A fitted model's guesses for real and hypothetical materials (not simulated directly):

ML-r²SCAN run on SrSnN2 (R-3m) finished: hole mass (along c) = 1.49 m_e
ML-r2SCAN+U run on BiNbO4 (Pnc2) finished: hole mass (along c) = 2.15 m_e
ML-r²SCAN run on AlTaO4 (P3121) finished: hole mass (along c) = 4.2 m_e
ML-r2SCAN+rVV10 run on monoclinic La1 P1 Sr1 Te1 (Cm) finished: hole mass (along c) = 0.86 m_e
ML-r2SCAN+rVV10 run on Ba2Ca2Sb2Se (I4/mmm) finished: hole mass (along c) = 0.32 m_e
ML-r²SCAN run on orthorhombic rubidium zinc scandium fluoride (RbZnScF6) (Imma) finished: hole mass (along c) = 7.7 m_e
ML-r2SCAN+rVV10 run on orthorhombic H24C23S2N6 (Cmcm) finished: hole mass (along c) = 4.0 m_e
ML-r2SCAN+rVV10 run on orthorhombic Ge2 H6 O6 Sr1 (P212121) finished: hole mass (along c) = 7.8 m_e
ML-r2SCAN+rVV10 run on triclinic NF3·HF (P-1) finished: hole mass (along c) = 14.0 m_e
ML-r²SCAN run on orthorhombic beryllium scandium molybdenum sulfide (Be2Sc3MoS8) (Cmm2) finished: hole mass (along c) = 2.35 m_e
ML-r2SCAN+rVV10 run on monoclinic francium aluminum sulfide (FrAl5S8) (C2/m) finished: hole mass (along c) = 3.7 m_e
ML-r2SCAN+rVV10 run on rhombohedral sodium radium calcium bromide (Na2RaCaBr6) (R3) finished: hole mass (along c) = 4.1 m_e